Estimates from a network trained on simulations for possibly hypothetical materials (not calculations)

At the ML-DFT (r2SCAN) level, Ta4AlC2S (P-6m2) shows a spectral width of the indefinite-permittivity range of 0.000 eV.
At the ML-r2SCAN+rVV10 level, triclinic C14H8MgF4N4O4 (No. 2) shows a Poisson's ratio ν of 0.313.
According to ML-DFT (r2SCAN), half-Heusler ZrIrSb has an energy-harvesting figure of merit FOM_max of 0.55 GPa.
According to ML-DFT (r2SCAN), HfZrSc2FeCo2 (P63mc) has a perceptual lightness L* of 78.2.
At the ML-r2SCAN+rVV10 shifted to the HSE06 gap level, tetragonal Ti2InPtClF8 (No. 139) shows a photon energy at which the direct absorption coefficient reaches 1 μm⁻¹ of 2.65 eV.
At the ML-r2SCAN+U level, trigonal SrNiSeO6 (No. 149) (at a temperature of 300 K) shows a percentage of the inverse lifetime of heat-carrying phonons due to four-phonon collisions of 4.57.
At the ML-DFT (r2SCAN) level, orthorhombic Zr2SbSn3 (No. 38) shows a volume-specific absorption cross-section σ_abs/V of a small sphere in H₂O (700–1350 nm) of 3.96 μm²/μm³.
According to ML-DFT (r2SCAN), SrThMg (I4cm) has a percentage of solar radiation absorbed by an opaque slab of 34.8 %.
At the ML-DFT (r2SCAN) level, orthorhombic RbGe2PSeS3 (No. 58) shows a highest zone-center longitudinal optical phonon frequency of 502 cm^-1.
According to ML-DFT (r2SCAN), ZrTa2Zn4Si8W3 (P6422) has a R at λ = 650 nm of 49.6 %.
According to ML-r2SCAN+rVV10 with HSE06 band edges, a vacant francium site in rhombohedral FrYS2 (No. 166) (remark: further charges may be stable) has an acceptor level (0/-) below Ec of 2.64 eV.
At the ML-r2SCAN+rVV10 with HSE06 band edges level, a germanium-on-scandium antisite in cubic Sc2GeSe4 (No. 227) (Δμ at the growth limit of lowest defect ΔHf) (remark: further charges may be stable) shows an E_form at the VBM (q = -1) of 0.46 eV.
At the ML-DFT (r2SCAN) level, K4Ca2HfSnF16 (I-4) shows an in-plane (ab) hole effective mass of 26.2 m0.
According to ML-DFT (r2SCAN), a neutral vacant aluminum site in rhombohedral Ba4La4Al3 (No. 148) (Al-rich conditions) has a formation energy without structural relaxation of 1.70 eV.
According to ML-r2SCAN+rVV10, tetragonal dipotassium tetrabromopalladate (No. 123) has a widest gap in the phonon density of states of 33 cm^-1.
At the ML-r2SCAN and r2SCAN+rVV10 level, tetragonal Ti2AlFeNi2BiAs4 (No. 122) shows a wavenumber of the highest-lying longitudinal polar phonon of 365 cm^-1.